orthorhombic HoAgOS [Pcca]
functional: ML-r2SCAN+SOC
spin-orbit-induced spin splitting in the valence band: 0.00 meV

tetragonal silver indium gallium sulfide Ag2InGaS4 [I-4]
functional: ML-r2SCAN+SOC
spin-orbit-induced spin splitting in the valence band: 6.21 meV

triclinic CsKOsI5Cl [P1]
functional: ML-r2SCAN+SOC
spin-orbit-induced spin splitting in the valence band: 15.02 meV

BP [R-3m]
functional: ML-r2SCAN+SOC
spin-orbit-induced spin splitting in the valence band: 0.00 meV

triclinic K4Rb5Cu2ClO5 [P-1]
functional: ML-r2SCAN+SOC
spin-orbit-induced spin splitting in the valence band: 0.00 meV

triclinic Sb3AsO6 [P-1]
functional: ML-r2SCAN+SOC
spin-orbit-induced spin splitting in the valence band: 0.00 meV

triclinic Na2HgZn3Ga2S8 [P1]
functional: ML-r2SCAN+SOC
spin-orbit-induced spin splitting in the valence band: 0.35 meV

triclinic N20H14SrO10 [P-1]
functional: ML-r2SCAN+SOC
spin-orbit-induced spin splitting in the valence band: 0.00 meV

Ta2Te9 [P-1]
functional: ML-r2SCAN+SOC
spin-orbit-induced spin splitting in the valence band: 0.00 meV

orthorhombic BaCu2GeS4 [I222]
functional: ML-r2SCAN+SOC
spin-orbit-induced spin splitting in the valence band: 0.00 meV

monoclinic potassium cerium neptunium nitride K3Ce2NpN6 [C2/m]
functional: ML-r2SCAN+SOC
spin-orbit-induced spin splitting in the valence band: 0.00 meV

triclinic C11H13VO3S [P-1]
functional: ML-r2SCAN+SOC
spin-orbit-induced spin splitting in the valence band: 0.00 meV